These calculated values have been blurred a little, so none is exact.

The approximate hybrid DFT (HSE06) data give the interface segregation energy with respect to a bulk-like site in In$_{0.5}$Ga$_{0.5}$P for Sc substituting for Al, Ga or In at the In$_{0.5}$Al$_{0.5}$P/In$_{0.5}$Ga$_{0.5}$P(001) interface (1.55×10¹⁴ atoms/cm²) as about -0.06 eV.
Applied to As substituting for Ge in plane 3 (site 1, 4 Ge neighbors) at the a-Ti$_{0.50}$Ge$_{0.50}$/Ge interface, sample 2, approximate HSE06 (VASP, unrelaxed) gives the electron Schottky barrier shift Δφ$_{Bn}$ as about -0.55 eV.
The approximate hybrid DFT (HSE06) trap level E$_{t}$ − E$_{v}$ (-2/-1) for the Al$_\text{Si}$–Al$_\text{Si}$ complex in beta-trisilicon tetranitride is about 2.24 eV.
Turning to the O$_\text{N}$–Ca$_\text{Al}$ complex in wurtzite aluminium nitride, the approximate DFT (r2SCAN) relative energy of the most stable configuration found at 4.37 Å separation (q = 0, closest pair set to zero) amounts to about 1.18 eV.
The site energy inside Si$_{0.5}$Ge$_{0.5}$ with respect to that inside Ge obtained with approximate DFT (r2SCAN) for the Si$_{0.5}$Ge$_{0.5}$/Ge(001) heterojunction with an interfacial Ge or Si atom replaced by Sb (1.55×10¹⁴ atoms/cm²) (remark: the alloy is an ordered stand-in) is about -0.2 eV.
In approximate DFT (r2SCAN), the three-dimensional diffusion barrier (upper limit) associated with Ge migration by the vacancy mechanism in TiO2 (P42/mnm, rutile, on Ti's site, paired with a vacancy of Ti, charge -4) is about 2.0 eV.
Approximate DFT (r2SCAN) interface segregation energy with respect to a bulk-like site in In$_{0.25}$Ga$_{0.75}$As for substitutional Te on the As site at the In$_{0.25}$Ga$_{0.75}$As/GaAs(001) interface (1.56×10¹⁴ atoms/cm²): 0.08 eV.
Based on approximate r2SCAN+rVV10, the interfacial work of separation for P63/mmc Cr2AlC(10-10) on I41/amd ScPO4(100) (remark: this method failed a lab check: work of separation) is estimated at about 0.1 J/m².
